These calculated values have been blurred a little, so none is exact.

Estimated electron barrier height shift for substitutional Se on Ge site 8 of plane 5, with 1 Ge and 3 Si nearest neighbors, in wide sample 3 of an amorphous Ti₀.₅₀(Si,Ge)0.50 contact to Si₀.₅Ge₀.₅ (approximate r2SCAN (VASP, relaxed, k points: 3)): -0.4 eV.
The approximate HSE06 + SOC electron barrier height shift for sample 26 of the contact of amorphous Ti₀.₅₀Si₀.₅₀ on silicon with Si replaced by P at plane 3, site 4 (4 Si neighbours) is about -0.30 eV.
This section concerns Sb for Si in plane 2 (site 4, with 3 Ti and 2 Si as neighbours) at a contact of amorphous Ti0.50Si0.50 on Si, sample 11, whose electron barrier height shift in approximate HSE06 + SOC is about -0.18 eV.
In the case of the Ga-for-Si substitution in layer 2 of a-Ti₀.₅₀(Si,Ge)0.50/Si₀.₅Ge₀.₅ interface sample 13 (site 1, NN: 1 Ge + 3 Si), the electron barrier height shift from approximate HSE06 + SOC is about 0.2 eV.
If approximate HSE06 + SOC is used for the Al-doped a-Ti₀.₃₃(Si,Ge)0.67/Si₀.₅Ge₀.₅ contact (sample 3, dopant on Ge site 3 in plane 1, next to 2 Ti, 1 Ge and 2 Si), the resulting electron barrier height shift is about 0.31 eV.
